formula & space group & theory & effective mass of holes in the c direction [m_0] \\
\hline
Na$_{3}$(CO$_{3}$)Br & R$\bar{3}$c & ML-r²SCAN & 13.3 \\
praseodymium oxyselenide & P$\bar{3}$m1 & ML-r²SCAN & 4.3 \\
IrSiPo & P2$_{1}$/c & ML-r²SCAN & 0.33 \\
Ca$_{6}$H$_{10}$N$_{2}$O$_{4}$ & Ibam & ML-r²SCAN+rVV10 & 2.24 \\
SrPbCr$_{2}$O$_{8}$ & I$\bar{4}$m2 & ML-r²SCAN & 2.86 \\
Rb2KTcO4 & I-4 & ML-r²SCAN & 15.4 \\
CsNa$_{2}$Zr$_{2}$TlS$_{6}$ & P$\bar{1}$ & ML-r²SCAN+rVV10 & 1.34 \\
ZnPAtH2 & P21 & ML-r²SCAN+rVV10 & 1.04 \\